Estimated by a model fitted to DFT

{"compound": "alpha-quartz GeO2", "space_group": "P3121", "system": "nearest-neighbour pair of a single Mo atom replacing Ge and a single C atom replacing O", "method": "ML-predicted HSE06", "binding energy (positive if they attract) (C_O(0) + Mo_Ge(+2) → C_O–Mo_Ge(+2)) [eV]": 1.1}
{"compound": "3C-SiC", "system": "interstitial P carrying total charge -1", "method": "ML-r2SCAN", "kinetic barrier to long-range diffusion [eV]": 1.59}
{"compound": "diamond cubic Si", "system": "Co at an interstitial site as a nearest neighbour of an extra Fe atom between lattice sites", "method": "ML-HSE06", "complex binding energy for total charge +1 [eV]": 0.28}
{"compound": "ZrO2", "space_group": "P21/c", "system": "migration of interstitial tungsten, monoclinic, charge +1", "method": "ML-estimated r2SCAN", "migration barrier [eV]": 3}